ML estimates for materials that may not exist.

Zr23TaN12 (zirconium tantalum nitride) in Pmm2, #25 | ML-r2SCAN | B/G 1.93